# Neural-network predictions for known or invented materials (not simulated directly)

We ran ML-r²SCAN on H3Mo8In (space group Pnma) and found that its colour CIELAB (L*) is 80.7. We ran ML-r2SCAN + spin-orbit coupling on C10K13ClN4O3 (space group P-1) and found that its valence spin splitting is 0.00 meV.